Predictions of a model fitted to DFT for possibly hypothetical materials

ML-r2SCAN run on rhombohedral CrAu4Zn3 (space group R-3m, rhombohedral) finished: predicted band gap Eg = 0.00 eV
ML-r2SCAN+rVV10 run on triclinic Ca4Cd7H2I2Cl2O10 (space group P-1, triclinic) finished: E_f = -1.81 eV atom⁻¹